Y6MgMoPb2O14 in Fm-3m, (110) surface, from the bulk band edges by ML-DFT-HSE06 => ionization potential (IP) 3.5 eV
K2Li2Se4U (31-1) in C2/m, from the bulk band edges by ML-DFT-HSE06 => ionization potential (IP) 4.9 eV
GaLaO3 (01-12) in R-3c, from the bulk band edges by ML-DFT-r2SCAN => ionization potential (IP) 5.2 eV
CaGeO5Sn (110) in C2/c, from the bulk band edges by ML-DFT-r2SCAN => ionization potential (IP) 7.9 eV
Ca2GaInO5 (130) in Imma, from the bulk band edges by ML-DFT-r2SCAN => ionization potential (IP) 5.1 eV
Hg2P2Se6 (10-11) in R-3, from the bulk band edges by ML-DFT-HSE06 => ionization potential (IP) 5.9 eV
Co15S32YZn8 (10-17) in R-3m, from the bulk band edges by ML-r²SCAN+rVV10 => ionization potential (IP) 5.6 eV
ordered LuBr2.5Cl0.5 (111) in Pnc2, from the bulk band edges by ML-DFT-HSE06 => ionization potential (IP) 8.1 eV
BeTe4Zn3 (001) in I-42m, from the bulk band edges by ML-DFT-HSE06 => ionization potential (IP) 5.3 eV
CrGa7O12 (110) in P-1, from the bulk band edges by ML-DFT-r2SCAN => ionization potential (IP) 6.3 eV
Cl4K2Mg (010) in Pbam, from the bulk band edges by ML-DFT-r2SCAN => ionization potential (IP) 6.6 eV
CaZn2As2 in P-3m1, (10-12) surface, from the bulk band edges by ML-DFT-r2SCAN => ionization potential (IP) 4.0 eV
YH3 in P63/mmc, (10-11) surface, from the bulk band edges by ML-DFT-HSE06 => ionization potential (IP) 4.5 eV
pyrochlore In2Mn2O7 (100), from the bulk band edges by ML-DFT-HSE06 => ionization potential (IP) 7.2 eV
Be3HgTe4 (100) in P-43m, from the bulk band edges by ML-DFT-HSE06 => ionization potential (IP) 5.4 eV
CaGa2S4 (001) in P21/c, from the bulk band edges by ML-r²SCAN+rVV10 => ionization potential (IP) 6.2 eV
Cl12Rb4SbTl (100) in P21, from the bulk band edges by ML-r²SCAN+rVV10 => ionization potential (IP) 6.6 eV
InRbSeTe (310) in Ima2, from the bulk band edges by ML-DFT-HSE06 => ionization potential (IP) 5.5 eV
Ge2O6Ti (11-1) in C2/c, from the bulk band edges by ML-DFT-r2SCAN => ionization potential (IP) 8.6 eV
C10H8Dy2N4O14S in C2/c, (110) surface, from the bulk band edges by ML-DFT-HSE06 (remark: 4f levels left out) => ionization potential (IP) 7.7 eV
Cl6HfKNa (110) in P-4, from the bulk band edges by ML-r²SCAN+rVV10 => ionization potential (IP) 7.9 eV
CoLaO3 (100) in Pnma, from the bulk band edges by ML-DFT-r2SCAN => ionization potential (IP) 5.8 eV
Sr3Mg2Cu2P4 in P-3m1, (10-11) surface, from the bulk band edges by ML-DFT-HSE06 => ionization potential (IP) 3.0 eV
C6H16Cu2Cl4N2 in P21/c, (100) surface, from the bulk band edges by ML-DFT-HSE06 => ionization potential (IP) 5.6 eV